Q: What does ML-r2SCAN+rVV10 with HSE06 band edges give for the CdAs2O6(10-10)/hexagonal GaN(10-10) interface?
A: The valence offset (film less substrate) is -2.19 eV.

Q: What does ML-r2SCAN+rVV10 with HSE06 band edges give for the ZnTiO3(0001)/SrMg2Sb2(0001) interface?
A: The valence offset (film less substrate) is -3.64 eV.

Task: estimate the ML-r2SCAN+rVV10 with HSE06 band edges result for the GaS(0001)/CuGaS2(103) interface, fit 4.
Answer: valence offset (film less substrate) -0.17 eV

Task: estimate the ML-r2SCAN+rVV10 with HSE06 band edges result for the hexagonal BN(0001)/Bi2S3(100) interface.
Answer: valence offset (film less substrate) -0.67 eV